Machine-learning estimates for known or invented materials (not calculations):

With ML-r2SCAN, we obtain for a Mg4Ru(001) slab (C2/m) an E_vac − EF of 3.36 eV.

With ML-r2SCAN+rVV10, we obtain for single-layer MoS2 in contact with Cu(100) an ideal work of separation (unrelaxed) of 1.12 J/m².

Calculations on Sr11GeBiAs7 (Pmma) with ML-r2SCAN (remark: without LO-TO splitting) yield an ω_max(Γ) of 200 cm-1.

With ML-r2SCAN, we obtain for MgW2O7 (P-1) a high-frequency relative permittivity of 4.25.

With ML-r2SCAN+rVV10, we obtain for single-layer SnO in contact with RuO2(110) an ideal work of separation (unrelaxed) of 1.58 J/m².

With ML-r2SCAN, we obtain for a-Mn68Si32 (remark: a learned potential made the glass) a mass density (ρ) of 5.55 g/cc.

Calculations on Cs7K7Mo2O3 (Amm2) with ML-r2SCAN+rVV10 yield a predicted E_gap of 0.00 eV.

Calculations on Na3LiW2O8 (F-43m) with ML-DD-r2SCANH with spin-orbit coupling yield a predicted E_gap of 8.78 eV.

Calculations on non-crystalline ScSiOxNy (Sc:Si = 64:36, O:N = 90:10) with ML-r2SCAN (remark: a learned potential made the glass) yield a formation energy E_f of -3.18 eV per atom.

Calculations on the Ir(111)–wurtzite-structured ZnO(10−10) interface with ML-r2SCAN+rVV10 with HSE06 band edges yield a ΦBn of 0.52 eV.

Calculations on Zr7P4N4 (P-1) with ML-r2SCAN yield a bulk modulus B0 of 165 GPa.

With ML-r2SCAN, we obtain for a neutral Ca vacancy defect in CaRhPtGa2 (P4/nmm) (in the calcium-rich limit) a formation energy of 3.72 eV.

With ML-r2SCAN, we obtain for a Zr2N2Te(101) slab (I4/mmm) (from the bulk band edges) an ionization potential of 3.84 eV.

With ML-r2SCAN on a learned potential's paths, we obtain for migration of the Ni vacancy in Ni3Mg (Pm-3m) (path: the easiest) an activation barrier for hopping of 0.99 eV.

With ML-r2SCAN, we obtain for Zr7Co3PbC4 (R-3m) an orientation-averaged linear expansion coefficient α(300 K) of 7.3 ppm/K.

With ML-DD-RSH-CAM, we obtain for F on O's site in La2(SeO3)3 (Pnma) (remark: further charges may be stable) a (+/0) thermodynamic transition level above the valence band edge of 2.98 eV.

Calculations on a Zr16Al4CoTc(331) slab (Fm-3m) with ML-r2SCAN yield a surface energy γ of 1.82 J/m².

Calculations on the Pd(111)–B-terminated aluminium diboride-structured ScB2(0001) interface with ML-r2SCAN+rVV10 (remark: this method failed a lab check) yield an interface separation energy of 4.81 J/m².

With ML-HSE06, we obtain for Fe incorporated on the Ga sublattice in ordered In0.5Ga0.5P (I-42d) (remark: further charges may be stable) a (0/-) thermodynamic transition level above the valence band edge of 0.71 eV.

With ML-r2SCAN+rVV10, we obtain for SO (P31) a shear elastic modulus of 7.5 GPa.

With ML-r2SCAN+rVV10, we obtain for amorphous As28In3Te69 (remark: a learned potential made the glass) a ΔEf of 0.09 eV per atom.

Calculations on amorphous SiO2/HfO2 with an oxide layer of 75% Sc and 25% Ge with ML-r2SCAN (remark: a learned potential made the glass; this method failed a lab check; the HfO2 is largely crystalline) yield a ΔVt of -0.119 V.

Calculations on Y incorporated on the Ga sublattice in GaAlBN3 (Cc) (in the growth limit that most favours this defect) with ML-r2SCAN with HSE06 band edges (remark: further charges may be stable) yield a defect formation enthalpy with the Fermi energy at midgap of 2.47 eV.

Calculations on a dilute Sn solute in Co (P63/mmc) with ML-r2SCAN yield an enthalpy of solution from the pure element of 0.71 eV.

Calculations on the In0.5Ga0.5As0.9375Sb0.0625/InxAl1−xAs (x = 0.625) interface (substrate: InP(110)) with ML-HSE06+SOC (remark: this method failed a lab check) yield a valence band step from the second layer to the first layer of 0.24 eV.

With ML-r2SCAN, we obtain for Ti7V(BO3)16 (P1) a predicted E_gap of 0.93 eV.

With ML-r2SCAN, we obtain for Ca3AlSi2AgW (Pmmm) a bare plasma frequency ωpl of 2.92 eV.

Calculations on Pd on Ga's site in Zn3GaInSe6 (R3) (in the growth that favours it most) with ML-r2SCAN with HSE06 band edges (remark: further charges may be stable) yield a defect formation enthalpy with the Fermi energy at midgap of 1.50 eV.

With ML-r2SCAN+rVV10, we obtain for non-crystalline Se67Te33 (remark: a learned potential made the glass) a ΔEf of 0.10 eV per atom.

Calculations on Fm-3m CsF(100) on Pm-3m Sr3BiN(110) with ML-r2SCAN+rVV10 (remark: this method failed a lab check) yield a work of separation per unit area of 0.58 J/m².

Calculations on an ordered AlSb0.125As0.875(100) slab (F-43m) with ML-r2SCAN yield a surface energy γ of 1.12 J/m².

Calculations on Y8C3Se3S (R-3m) with ML-r2SCAN yield a bulk modulus B0 of 89 GPa.